Learned estimates of DFT results (not first-principles results):

Compound; Symmetry; Functional; ab-plane hole mass [m0]
tetragonal CaCuHgF₆; #102; ML-r2SCAN; 13.6